compound & functional & remark & ΔV$_T$ [V] \\
\hline
(Na,P)O$_x$-inserted amorphous SiO$_2$/HfO$_2$ (inserted cations: 75% Na, 25% P) & ML-r²SCAN & a learned potential made the glass; this method failed a lab check; the HfO2 is largely crystalline & -1.279 \\